B2O3(01−11) (trigonal boria type)/Rh(111) interface; ML-r2SCAN+rVV10 (remark: this method failed a lab check); ideal work of separation 0.53 J/m^2
Se10H20S2Si (P2/m); ML-r2SCAN+rVV10; estimated band gap 2.51 eV